Rough figures, taken from calculations and perturbed at random

When a N–C defect pair (N(i)–C(Si)) in 4H-carborundum is calculated with approximate DFT-HSE06 (remark: C_Si–N_i(0) can rearrange into a lower defect; C_Si–N_i can rearrange into a lower defect; N_i can rearrange into a lower defect), the Eb ((C(Si)–N(i)) (q = 0) from C(Si) (q = 0) + N(i) (q = 0), positive = bound) is 1.31 eV. When a Na–Sn defect pair (Na(i)–Sn(Si)) in alpha-quartz silicon(IV) oxide is calculated with approximate DFT-HSE06, the Eb (EF at the VBM, positive = bound) is 0.33 eV. We ran approximate DFT-HSE06 on an Y–La defect pair (Y(Zr)–La(Hf)) in HfZrO4 (hafnium zirconate) in Pc (an ordered alloy) and found that its Eb (neutral defects, positive = bound) is 0.08 eV. When F on S's site next to interstitial H in 2H-MoS2 in P63/mmc is calculated with approximate DFT-HSE06, the Eb ((F(S)–H(i)) (q = +2) from F(S) (q = +1) + H(i) (q = +1), positive = bound) is -0.12 eV. We ran approximate DFT-HSE06 on a H–Se defect pair (H(i)–Se(Si)) in diamond cubic elemental silicon in Fd-3m and found that its Eb (neutral defects, positive = bound) is 1.46 eV. When a Zr–Al defect pair (Zr(Hf)–Al(Hf)) in ferroelectric orthorhombic hafnium dioxide is calculated with approximate DFT-HSE06 (remark: the host may rearrange around Al_Hf(+1)), the Eb ((Al(Hf)–Zr(Hf)) (q = +1) from Al(Hf) (q = +1) + Zr(Hf) (q = 0), positive = bound) is 0.26 eV. When a Hf–Ga defect pair (Hf(Al)–Ga(Al)) in α-aluminium oxide is calculated with approximate DFT-HSE06, the Eb ((Ga(Al)–Hf(Al)) (q = -1) from Ga(Al) (q = 0) + Hf(Al) (q = -1), positive = bound) is 2.15 eV. When a S–Hf defect pair (S(N)–Hf(Al)) in wurtzite aluminium nitride is calculated with approximate DFT-HSE06, the Eb (EF at the VBM, positive = bound) is -1.09 eV. We ran approximate DFT-HSE06 on a H–vacancy defect pair (H(i)–V(Cu)) in cuprite dicopper oxide and found that its Eb ((V(Cu)–H(i)) (q = 0) from V(Cu) (q = -1) + H(i) (q = +1), positive = bound) is 2.47 eV. When an O–Si defect pair (O(i)–Si(Ga)) in monoclinic gallia is calculated with approximate DFT-HSE06, the Eb (neutral defects, positive = bound) is 1.09 eV. When a H–H defect pair (H(i)–H(i)) in InGaZnO4 (indium gallium zinc oxide) in P2/m (an ordered alloy) is calculated with approximate DFT-HSE06, the Eb (neutral defects, positive = bound) is 0.2 eV. When an O–vacancy defect pair (O(i)–V(Si)) in β-trisilicon tetranitride in P6_3/m is calculated with approximate DFT-HSE06 (remark: v_Si–O_i can rearrange into a lower defect; v_Si can rearrange into a lower defect), the Eb ((V(Si)–O(i)) (q = +3) from V(Si) (q = 0) + O(i) (q = +1) + 2 h⁺, positive = bound) is 4.46 eV. When O on P's site next to Si on In's site in zinc-blende InP in F-43m is calculated with approximate DFT-HSE06, the Eb (neutral defects, positive = bound) is 1.13 eV. We ran approximate DFT-HSE06 on a Sn–Sn defect pair (Sn(Zn)–Sn(Zn)) in wurtzite zinc monoxide and found that its Eb (neutral defects, positive = bound) is -0.22 eV. When a F–Mg defect pair (F(i)–Mg(Zr)) in m-zirconium oxide is calculated with approximate DFT-HSE06 (remark: Mg_Zr–F_i(-1) can rearrange into a lower defect; Mg_Zr–F_i can rearrange into a lower defect; F_i can rearrange into a lower defect), the Eb ((Mg(Zr)–F(i)) (q = -1) from Mg(Zr) (q = 0) + F(i) (q = -1), positive = bound) is 1.47 eV. We ran approximate DFT-HSE06 on a vacancy–C defect pair (V(B)–C(As)) in cubic boron monoarsenide and found that its Eb ((C(As)–V(B)) (q = 0) from C(As) (q = -1) + V(B) (q = 0) + h⁺, positive = bound) is 1.1 eV. When a vacancy–B defect pair (V(O)–B(Mg)) in rocksalt magnesium monoxide is calculated with approximate DFT-HSE06 (remark: B_Mg–v_O can rearrange into a lower defect), the Eb ((B(Mg)–V(O)) (q = +2) from B(Mg) (q = +1) + V(O) (q = +1), positive = bound) is 0.79 eV. When Sb on Si's site next to a vacancy of Ge in zinc-blende SiGe in F-43m (an ordered alloy) is calculated with approximate DFT-HSE06 (remark: Sb_Si–v_Ge(-1) can rearrange into a lower defect; Sb_Si–v_Ge can rearrange into a lower defect; v_Ge(-2) can rearrange into a lower defect), the Eb ((Sb(Si)–V(Ge)) (q = -1) from Sb(Si) (q = +1) + V(Ge) (q = -2), positive = bound) is 2.45 eV. When Be on Al's site next to O on As's site in zinc-blende AlAs in F-43m is calculated with approximate DFT-HSE06, the Eb ((Be(Al)–O(As)) (q = 0) from Be(Al) (q = -1) + O(As) (q = +1), positive = bound) is 1.15 eV. When a Si–Mn defect pair (Si(Ga)–Mn(Ga)) in wurtzite gallium mononitride in P6_3mc is calculated with approximate DFT-HSE06, the Eb (neutral defects, positive = bound) is 2.48 eV. When a vacancy–Nb defect pair (V(Ti)–Nb(Ti)) in antiferrodistortive strontium titanium oxide is calculated with approximate DFT-HSE06 (remark: sensitive to the host's soft mode; the perfect host can distort, which the reference lacks; the host may rearrange around Nb_Ti–v_Ti(+1); Nb_Ti–v_Ti can rearrange into a lower defect; the host may rearrange around v_Ti(0); v_Ti can rearrange into a lower defect), the Eb (Fermi level at the host's own trapped hole's level, positive = bound) is -0.09 eV. We ran approximate DFT-HSE06 on Hf on La's site next to Sr on La's site in hexagonal La2O3 in P-3m1 (remark: a level of Hf_La(0) may be missing) and found that its Eb ((Hf(La)–Sr(La)) (q = -1) from Hf(La) (q = 0) + Sr(La) (q = -1), positive = bound) is 0.07 eV. We ran approximate DFT-HSE06 on a H–Mo defect pair (H(i)–Mo(W)) in 2H-tungsten(IV) selenide and found that its Eb ((Mo(W)–H(i)) (q = +1) from Mo(W) (q = 0) + H(i) (q = +1), positive = bound) is -0.15 eV. When a F–F defect pair (F(i)–F(i)) in cubic indium sesquioxide is calculated with approximate DFT-HSE06 (remark: F_i–F_i can rearrange into a lower defect; F_i can rearrange into a lower defect), the Eb ((F(i)–F(i)) (q = -1) from F(i) (q = -1) + F(i) (q = 0), positive = bound) is 0.11 eV.